Estimated by a model fitted to DFT

With estimated r²SCAN+rVV10, we obtain for Cmcm ZrSi2(021) on Pnma PtSi(101) a work of separation of 2.8 J m⁻². Calculations on ZrPtGe (001) [Pnma] on Hf2Si (101) [I4/mcm] with estimated r²SCAN+rVV10 yield a work of separation of 3.96 J m⁻². With estimated r²SCAN+rVV10, we obtain for ZrC (100) [Fm-3m] on Ta2Se3 (10-1) [P2_1/m] a work of separation of 0.96 J m⁻². With estimated r²SCAN+rVV10, we obtain for RuB2 (110) [Pmmn] on Pt3Ge (112) [I4/mcm] a work of separation of 3.7 J m⁻². Calculations on InAs (100) [F-43m] on CuCrO2 (1-102) [R-3m] with estimated r²SCAN+rVV10 yield a work of separation of 0.99 J m⁻². With estimated r²SCAN+rVV10, we obtain for the Cr (110)/PtSi (111) interface (remark: this method has passed no lab check, and failed one on pairs that react) a work of separation of 3.43 J m⁻². With estimated r²SCAN+rVV10, we obtain for P4/nmm ZrS(001) on I41/amd In2S3(001) (remark: this method failed a lab check: work of separation) a work of separation of 0.47 J m⁻². Calculations on P63/mmc CaIn2P2(0001) on F-43m BeS(111)B with estimated r²SCAN+rVV10 yield a work of separation of 0.87 J m⁻². With estimated r²SCAN+rVV10, we obtain for Ti3Ge (110) [I-4] on Nb5Se4 (110) [I4/m] a work of separation of 1.98 J m⁻². Calculations on Fd-3m LiGa(100) on Pnma BiF3(010) with estimated r²SCAN+rVV10 (remark: this method failed a lab check: work of separation) yield a work of separation of 0.99 J m⁻². With estimated r²SCAN+rVV10, we obtain for NbN (100) [Fm-3m] on BeS (100) [F-43m] (remark: this method failed a lab check: work of separation) a work of separation of 1.54 J m⁻². Calculations on CuAl2 (110) [I4/mcm] on Sb2Te (0001) [P-3m1] with estimated r²SCAN+rVV10 yield a work of separation of 0.86 J m⁻². With estimated r²SCAN+rVV10, we obtain for MoGe2 (001) [Pnma] on Ni3Sn4 (20-1) [C2/m] a work of separation of 2.51 J m⁻². Calculations on ThTe (110) [Pm-3m] on LaCu2 (10-10) [P6/mmm] with estimated r²SCAN+rVV10 yield a work of separation of 2.15 J m⁻². Calculations on Fd-3m Bi2Ir2O7(100) on P21/m Ta2Se3(10-1) with estimated r²SCAN+rVV10 yield a work of separation of 0.92 J m⁻². Calculations on NbRh3 (111) [Pm-3m] on NbSb2 (10-1) [C2/m] with estimated r²SCAN+rVV10 yield a work of separation of 2.66 J m⁻². Calculations on Zr3Te (110) [I-4] on MoS2 (0001) [R3m] with estimated r²SCAN+rVV10 (remark: this method failed a lab check: work of separation) yield a work of separation of 2.2 J m⁻². With estimated r²SCAN+rVV10, we obtain for Ni3Se2 (01-12) [R32] on Zr3Te (101) [I-4] a work of separation of 3.04 J m⁻². Calculations on Zr3GeO8 (101) [I-42m] on Bi2Al4O9 (010) [Pbam] with estimated r²SCAN+rVV10 yield a work of separation of 1.09 J m⁻². With estimated r²SCAN+rVV10, we obtain for HfZrO4 (001) [P-1] [baddeleyite (001)] on InF3 (10-14) [R-3c] a work of separation of 1.89 J m⁻². With estimated r²SCAN+rVV10, we obtain for Hf5Te4 (110) [I4/m] on W (111) [Im-3m] a work of separation of 2.15 J m⁻². With estimated r²SCAN+rVV10, we obtain for CoSi2 (111) [Fm-3m] on W (100) [Im-3m] a work of separation of 5.06 J m⁻². With estimated r²SCAN+rVV10, we obtain for Fm-3m Pt(111) on R32 Ni3S2(10-11) a work of separation of 2.43 J m⁻². With estimated r²SCAN+rVV10, we obtain for Ti8C5 (0001) [R-3m] on Ta3AlC2 (0001) [P6_3/mmc] a work of separation of 6.08 J m⁻².